1. CaY6Tm2 [#189]: ML-r²SCAN C33 68 GPa